ML-r²SCAN+rVV10 gives Bi(0001) on YPO4(100) (zircon structure) (remark: this method failed a lab check) an interfacial work of separation of 0.34 J m⁻².
ML-r²SCAN+rVV10 predicts that Au(111) on SrO(001) (rock salt structure) (remark: this method failed a lab check) has an interfacial work of separation of 0.84 J m⁻².
ML-r²SCAN+rVV10 predicts that the RuO<sub>2</sub>(100)/Pb(001) interface (remark: this method failed a lab check) has an interfacial work of separation of 1.23 J m⁻².
ML-r²SCAN+rVV10 gives the Si-terminated V<sub>3</sub>Si(111)/Al(111) interface (remark: this method failed a lab check) an interfacial work of separation of 3.04 J m⁻².
ML-r²SCAN+rVV10 gives Ir(111) on Al-ended AlB2(10−14) (aluminium diboride structure) (remark: this method failed a lab check) an interfacial work of separation of 3.99 J m⁻².
ML-r²SCAN+rVV10 predicts that Cu(001) on Ga2O3(100) (β-gallia structure) (remark: this method failed a lab check) has an interfacial work of separation of 0.88 J m⁻².
ML-r²SCAN+rVV10 gives the PdCoO<sub>2</sub>(01−12)/CuZn(110) interface (remark: this method failed a lab check) an interfacial work of separation of 1.99 J m⁻².
ML-r²SCAN+rVV10 gives the KCl(110)/Sr(111) interface (remark: this method failed a lab check) an interfacial work of separation of 0.32 J m⁻².
ML-r²SCAN+rVV10 predicts that CoAl(110) on BaO-ended BaZrO3(001) (cubic perovskite structure) (remark: this method failed a lab check) has an interfacial work of separation of 0.85 J m⁻².
ML-r²SCAN+rVV10 gives Cu3Au(111) on NaCl(001) (rock salt structure) (remark: this method failed a lab check) an interfacial work of separation of 0.40 J m⁻².
ML-r²SCAN+rVV10 predicts that the MoC(10−10)/Ir(111) interface (remark: this method failed a lab check) has an interfacial work of separation of 5.09 J m⁻².
ML-r²SCAN+rVV10 predicts that Pt(001) on Ti2N(111) (anti-rutile structure) (remark: this method failed a lab check) has an interfacial work of separation of 4.70 J m⁻².